Ca20Al2Ga2Ir5 (space group Immm) | ML-r²SCAN | modulus of rigidity (G) 19 GPa
Rh5 Y1 Zr4 (space group R$\bar{3}$m), (01$\bar{1}$8) facet | ML-r²SCAN | work function φ 3.7 eV
Pm-3m RuAl(100) on I213 Hg3S2Cl2(100) | ML-r²SCAN+rVV10 (remark: this method failed a lab check) | separation work 2.8 J/m²
Ba8 H12 Li3 Np1 O11 Y3 (space group P6$_{3}$mc) | ML-r²SCAN | electron band mass 17 m₀
In$_{0.5}$Al$_{0.125}$Ga$_{0.375}$As/In$_{x}$Al$_{1-x}$As (x = 0.8125) heterojunction, pseudomorphic on InP(001) | ML-HSE06 with spin–orbit coupling (remark: this method failed a lab check) | VBO (In$_{0.5}$Al$_{0.125}$Ga$_{0.375}$As − In$_{0.8125}$Al$_{0.1875}$As) -0.1 eV
Nb$_{2}$CuTe$_{4}$ homobilayer | ML-r²SCAN+rVV10 (remark: this method failed a lab check) | interfacial work of separation 0.41 J/m²
Au1 Ca1 (space group P4/mmm), (104) facet | ML-GGA-PBEsol | work function φ 2.9 eV
MnNb4CrMo2 (space group P4mm) | ML-r²SCAN | plasma frequency ω$_{p}$ 5.0 eV
Ga6 Hf1 O18 Sr7 (space group R$\bar{3}$), O self-interstitial (O$_{i}$) | ML-r²SCAN with HSE06 band edges (remark: further charges may be stable) | (0/1-) acceptor level above the valence band 2.4 eV
Cu2 Nb7 O12 W1 (space group Pmn2$_{1}$) | ML-r²SCAN | formation energy -2.2 eV per atom
PdBi$_{2}$/monolayer PtTe$_{2}$ junction | ML-r²SCAN+rVV10 with HSE06 band edges (remark: this method failed a lab check) | Schottky barrier Φ$_{n}$ 0.5 eV
WSiP glass (atomic ratio W:Si:P = 50:23:27) | ML-r²SCAN (remark: a learned potential made the glass) | mass density 11.8 g/cm^3